Estimates, from a fitted model

# ML-estimated room-temperature thermal conductivity [W/(cm K)]; ML-estimated polycrystalline bulk modulus [GPa]
Pt3Sn2O2 is 0.12, 129
Zn0.82Hg0.18S is 0.022, 73
Ba2O8PrSbSi is 0.013, 106
Sn2.92Ge0.08As2 is 0.15, 49.7
LaPr3Ni4TeO10 is 0.020, 127
Ca3Ag2GeI6O20 is 0.009, 44.9
ordered Mg2Sn0.75Si0.25 is 0.038, 44.9
Cu3NbS3.8Te0.2 is 0.033, 43.1
Dy0.2Bi3S3.8 is 0.016, 45.4
Sm2Ge2W3O16 is 0.021, 105
Zr0.97Te0.8S1.2 is 0.036, 37.0
Yb3FeNi4Sb9 is 0.062, 83
Na2ZrS3 is 0.020, 40.6
Mo5Te2 is 0.066, 107
V7S12 is 0.027, 80
cadmium monochloride (CdCl) is 0.013, 23.1
trisodium orthovanadate (Na3VO4) (space group I-43m) is 0.026, 49.1
Sn0.83Ta0.1162V0.0388S2 is 0.019, 31.2
Hf0.85Y0.15CoP is 0.040, 185
K2Nd2Mg2Ti5O16 is 0.021, 141
Ge0.4Si0.6O2 (space group P3_221) is 0.064, 43.3
BeZn3GeAs2P2 is 0.040, 75
La0.743Fe2.96Co1.04Sb12 is 0.015, 90
antimony(V) fluoride (SbF5) is 0.026, 14.2